Surrogate-model predictions

ML-predicted r2SCAN predicts that S in interstitial configuration in the 0 charge state in Al2O3 (R-3c) (corundum) has a kinetic barrier to long-range diffusion of 1.52 eV. estimated HSE06 gives the first-neighbour pair formed by a single Cd atom replacing Si and one B atom in place of a host Si atom in β-Si3N4 (P63/m) (remark: shallow levels aren't counted) a -1/-2 charge-state transition energy above the VBM of 1.6 eV.